Machine-learning estimates for possibly hypothetical materials (not calculations).

## Ag4Sn4Pd3Pt2Au (R-3m)
ML-r²SCAN results
remark: probably metallic, and in good metals electrons carry most of the heat
minimum lattice thermal conductivity: 0.520 W/(m K)

## Pd9Zn4Sc3Li8 (No. 99)
ML-r²SCAN results
remark: probably metallic, and in good metals electrons carry most of the heat
minimum lattice thermal conductivity: 0.799 W/(m K)

## Ir3Ni18Cu2Mn4 (No. 107)
ML-r²SCAN results
remark: probably metallic, and in good metals electrons carry most of the heat
minimum lattice thermal conductivity: 1.28 W/(m K)

## Ga4Ge2IrRh (No. 187)
ML-r²SCAN results
remark: probably metallic, and in good metals electrons carry most of the heat
minimum lattice thermal conductivity: 0.752 W/(m K)

## Ga2NbTa6 (No. 12)
ML-r²SCAN results
remark: probably metallic, and in good metals electrons carry most of the heat
minimum lattice thermal conductivity: 0.748 W/(m K)

## VMn4Mg (C2/m)
ML-r²SCAN results
remark: probably metallic, and in good metals electrons carry most of the heat
minimum lattice thermal conductivity: 1.07 W/(m K)

## GaCsSb2 (No. 33)
ML-r²SCAN+rVV10 results
minimum lattice thermal conductivity: 0.315 W/(m K)

## ScLiRb2F6 (No. 225)
ML-r²SCAN results
minimum lattice thermal conductivity: 0.94 W/(m K)